Estimates for ideal, clean interfaces

surrogate r2SCAN+rVV10 predicts that cubic CdS (100) with a cubic BaMoO$_3$ (100) overlayer (remark: this method failed a lab check: work of separation) has an ideal work of separation of 1.5 J/m².

surrogate r2SCAN+rVV10 predicts that monoclinic YNbO$_4$ (22$\bar{1}$) with a tetragonal CsN$_3$ (100) overlayer has an ideal work of separation of 0.8 J/m².

surrogate r2SCAN+rVV10 gives P6/mmm YSi2(11-20) on P-6m2 WC(10-10) an ideal work of separation of 2.6 J/m².

surrogate r2SCAN+rVV10 gives cubic SnTe (100) with a hexagonal NiSb (10$\bar{1}$1) overlayer (remark: this method failed a lab check: work of separation) an ideal work of separation of 1.4 J/m².

surrogate r2SCAN+rVV10 gives rhombohedral RbLuO$_2$ (10$\bar{1}$4) with an orthorhombic Pt$_3$Ge$_2$ (100) overlayer (remark: this method failed a lab check: work of separation) an ideal work of separation of 1.4 J/m².

surrogate r2SCAN+rVV10 gives orthorhombic YF$_3$ (010) with an orthorhombic Nb$_3$B$_4$ (001) overlayer (remark: this method failed a lab check: work of separation) an ideal work of separation of 0.9 J/m².

surrogate r2SCAN+rVV10 gives orthorhombic GeSe (100) with a monoclinic Ni$_3$Sn$_4$ (20$\bar{1}$) overlayer (remark: this method failed a lab check: work of separation) an ideal work of separation of 0.9 J/m².

surrogate r2SCAN+rVV10 predicts that cubic LaB$_6$ (111) with a rhombohedral PtTe (0001) overlayer has an ideal work of separation of 0.8 J/m².

surrogate r2SCAN+rVV10 gives P213 PtAl(100) on C2/m Nb2Se(001) an ideal work of separation of 1.6 J/m².

surrogate r2SCAN+rVV10 predicts that tetragonal AgLaOS (001) with a hexagonal WC (11$\bar{2}$0) overlayer (remark: this method failed a lab check: work of separation) has an ideal work of separation of 2.2 J/m².

surrogate r2SCAN+rVV10 predicts that P41212 SiO2(101) on R-3m Ba3As2O8(0001) has an ideal work of separation of 0.9 J/m².

surrogate r2SCAN+rVV10 predicts that orthorhombic SrCaGe (001) with a D8m W$_5$Si$_3$ (101) overlayer (remark: this method failed a lab check: work of separation) has an ideal work of separation of 2 J/m².

surrogate r2SCAN+rVV10 gives tetragonal TiGa$_3$ (112) with a hexagonal NbB$_2$ (11$\bar{2}$0) overlayer an ideal work of separation of 3.3 J/m².

surrogate r2SCAN+rVV10 gives cubic BaSnO$_3$ (110) with a hexagonal WS$_2$ (0001) overlayer an ideal work of separation of 0.4 J/m².

surrogate r2SCAN+rVV10 predicts that rhombohedral RbHoS$_2$ (11$\bar{2}$0) with a B2 PrCd (100) overlayer (remark: this method failed a lab check: work of separation) has an ideal work of separation of 1.2 J/m².

surrogate r2SCAN+rVV10 gives monoclinic Ba$_3$P$_{14}$ (010) with a monoclinic Ta$_2$Se$_3$ (10$\bar{1}$) overlayer (remark: this method failed a lab check: work of separation) an ideal work of separation of 0.6 J/m².

surrogate r2SCAN+rVV10 predicts that cubic HoTe (100) with an orthorhombic Zr$_3$AlN (021) overlayer has an ideal work of separation of 1.8 J/m².

surrogate r2SCAN+rVV10 gives the Ca-terminated CaZrO$_3$ (010) (orthorhombic perovskite type)/Ca (001) interface (remark: this method failed a lab check: a work of adhesion's change between two substrates) an ideal work of separation of 0.9 J/m².

surrogate r2SCAN+rVV10 gives tetragonal ZnSnP$_2$ (101) with a D03-ordered Fe$_3$Al (110) overlayer (remark: this method failed a lab check: work of separation) an ideal work of separation of 2.3 J/m².

surrogate r2SCAN+rVV10 predicts that Fm-3m ZrB12(100) on Fd-3m LaRh2(100) has an ideal work of separation of 3.8 J/m².

surrogate r2SCAN+rVV10 gives orthorhombic CsS (010) with a hexagonal Pt$_2$B (10$\bar{1}$0) overlayer (remark: this method failed a lab check: work of separation) an ideal work of separation of 0.9 J/m².

surrogate r2SCAN+rVV10 gives orthorhombic Te$_2$SO$_7$ (010) with a hexagonal MoP (10$\bar{1}$0) overlayer (remark: this method failed a lab check: work of separation) an ideal work of separation of 0.2 J/m².

surrogate r2SCAN+rVV10 gives tetragonal K$_2$HgO$_2$ (001) with a tetragonal Zr$_5$Te$_4$ (110) overlayer (remark: this method failed a lab check: work of separation) an ideal work of separation of 0.3 J/m².

surrogate r2SCAN+rVV10 predicts that rhombohedral NaNO$_3$ (10$\bar{1}$4) with a CrSi2-type NbGe$_2$ (10$\bar{1}$1) overlayer (remark: this method failed a lab check: work of separation) has an ideal work of separation of 0.6 J/m².